GaHf2Si3 [Pmm2]; ML-r2SCAN; root mean square (RMS) electron velocity on the Fermi surface: 6.65 ×10⁵ m/s
FeIrMo [P4mm]; ML-r2SCAN; root mean square (RMS) electron velocity on the Fermi surface: 4.41 ×10⁵ m/s
Au3Bi4Ge [Imm2]; ML-r2SCAN; root mean square (RMS) electron velocity on the Fermi surface: 8.5 ×10⁵ m/s
Ti4VNb2 [P-1]; ML-r2SCAN; root mean square (RMS) electron velocity on the Fermi surface: 2.00 ×10⁵ m/s
SnBi8Sc2 [P4/mmm]; ML-r2SCAN; root mean square (RMS) electron velocity on the Fermi surface: 6.86 ×10⁵ m/s
ReMn2Sc2LaAs3 [Amm2]; ML-r2SCAN; root mean square (RMS) electron velocity on the Fermi surface: 2.26 ×10⁵ m/s
AgNiGaZn4Ba3 [P21/m]; ML-r2SCAN; root mean square (RMS) electron velocity on the Fermi surface: 3.48 ×10⁵ m/s
TiSi8Ni4Pd [Pm]; ML-r2SCAN; root mean square (RMS) electron velocity on the Fermi surface: 5.13 ×10⁵ m/s
Tl8Cu2Ag [C2/m]; ML-r2SCAN; root mean square (RMS) electron velocity on the Fermi surface: 8.7 ×10⁵ m/s
MnMg [Cmcm]; ML-r2SCAN; root mean square (RMS) electron velocity on the Fermi surface: 4.50 ×10⁵ m/s
Pt12RhGe3 [P4/mmm]; ML-r2SCAN; root mean square (RMS) electron velocity on the Fermi surface: 2.34 ×10⁵ m/s
Ag2CdGaSe4 [Pmn21]; ML-r²SCAN+rVV10; root mean square (RMS) electron velocity on the Fermi surface: 2.41 ×10⁵ m/s
IrInCaP2 [I-4m2]; ML-r2SCAN; root mean square (RMS) electron velocity on the Fermi surface: 5.01 ×10⁵ m/s
Ti4AuPtY2 [P3]; ML-r2SCAN; root mean square (RMS) electron velocity on the Fermi surface: 1.86 ×10⁵ m/s
Ni12TbB6 [P4/mmm]; ML-r2SCAN; root mean square (RMS) electron velocity on the Fermi surface: 2.62 ×10⁵ m/s
Y2MgCu2 [I-42m]; ML-r2SCAN; root mean square (RMS) electron velocity on the Fermi surface: 3.40 ×10⁵ m/s
Au33In3La2Ba [P4/mmm]; ML-r2SCAN; root mean square (RMS) electron velocity on the Fermi surface: 6.72 ×10⁵ m/s
Pt5In5Ti16Y8 [C2]; ML-r2SCAN; root mean square (RMS) electron velocity on the Fermi surface: 1.49 ×10⁵ m/s
N5La2Mg [Pbam]; ML-r2SCAN; root mean square (RMS) electron velocity on the Fermi surface: 3.27 ×10⁵ m/s
CoRe3 [R-3m]; ML-r2SCAN; root mean square (RMS) electron velocity on the Fermi surface: 4.01 ×10⁵ m/s
MgAl3O [Cmmm]; ML-r²SCAN+rVV10; root mean square (RMS) electron velocity on the Fermi surface: 9.0 ×10⁵ m/s
CrCuK2As4 [Fddd]; ML-r²SCAN+rVV10; root mean square (RMS) electron velocity on the Fermi surface: 3.95 ×10⁵ m/s
Nb5Si6Ge18B9O10 [R-3m]; ML-r2SCAN; root mean square (RMS) electron velocity on the Fermi surface: 3.93 ×10⁵ m/s
Bi6Sr2P5 [Amm2]; ML-r2SCAN; root mean square (RMS) electron velocity on the Fermi surface: 6.47 ×10⁵ m/s